To the reader: each result here is what a machine-learned model estimates the named functional would give, not a calculation or measurement. Some random noise has been added.

For reference, the surrogate r2SCAN+rVV10 relaxed separation energy per unit area for the interface between Au(111) and ReO3(110) (rhenium trioxide structure) containing Mn at a coverage of 0.73 ML (remark: this method has passed no lab check, and failed one on pairs that react) is about 2.5 J/m2.
Applied to a layer of Nb(110) on a substrate of A-type sesquioxide-type La2O3(0001) with 8.6e14 atoms/cm² of S sandwiched between them (remark: not checked against measurements), surrogate r2SCAN gives the film-substrate work of separation (including relaxation, with the impurity remaining on the surface where it is more stable) as 0.2 J/m².
Question: For an interface holding an amount of H equivalent to 1/4 ML between CoAl(110) and Hf-ended HfB2(0001) (aluminium diboride structure) (remark: not checked against measurements), what is the relaxed film-substrate work of separation in surrogate r2SCAN? Answer: 3.3 J/m².
For Rh(111) in contact with LaAlO3(10-10) (rhombohedral perovskite structure) across an interface containing N impurities at 5.7e14 cm⁻² (remark: not checked against measurements), surrogate r2SCAN gives the separation energy per unit area (after relaxation, impurity kept on the side that minimizes the energy) as 0.5 J/m².
Evaluating the work of separation (relaxed separated slabs minus the joined interface, per unit area, with the impurity on its preferred side) for the Sn(100)/Li2O(111) (antifluorite structure) interface after the addition of O at a coverage of 0.58 ML (remark: not checked against measurements) with surrogate r2SCAN gives about 0.5 J/m².
The table lists the surrogate r2SCAN relaxed work of separation (impurity left on the energetically preferred surface) for an overlayer of Al3Sc(111) on VSi-ended A15-type V3Si(001) with Cl at a dose of 7.6e14 cm^-2 at the buried interface (remark: not checked against measurements) as about 0.5 J/m2.
Next is the CuPd(110)-on-rock salt-type VN(001) interface carrying an amount of O equivalent to 0.83 ML (remark: not checked against measurements), where surrogate r2SCAN puts the relaxed interfacial work of separation at 0.2 J/m².
Method: surrogate r2SCAN; property: work of separation; structure: Os(0001) bonded to B-ended TiB2(0001) (aluminium diboride structure) with 7.2e14 B atoms per square centimetre in between (remark: not checked against measurements); value: 2.78 J/m².
